Estimates, from a fitted model

Columns: ML-estimated polycrystalline Poisson's ratio; ML-estimated incompressibility [GPa]; ML-estimated rigidity modulus [gigapascals]; ML-estimated atomic volume Ω [Å³/atom]
C₉H₁₀CuN₄ = 0.30 14 8 10.30
HoSbO₄ = 0.30 170 71 12.58
K2LaRe2Br8Cl5 = 0.30 15 6.6 30.8
Ga₄SmNaS₈ = 0.28 44 22 22.0
LaNi4.98Cu0.02 = 0.31 130 59 14.37
divanadium pentasulfide = 0.24 41 25 18.28
MnGaCu2 = 0.33 110 43 13.18
K3AsH14O11 = 0.30 22 10 10.70
Hf2Nb3B2N3 (space group Fm-3m) = 0.23 270 180 11.57
Ga₃Ta₃Pm₄O₁₈ = 0.30 160 75 12.55
Tc₀.₉Sn₀.₁ = 0.34 260 100 14.89